# Output of a DFT surrogate for real and hypothetical materials

With ML-r2SCAN+rVV10, we obtain for amorphous gallium hafnium oxide (Ga0.61Hf0.39O1.695) (remark: a learned potential made the glass) a Young's modulus of 125 GPa.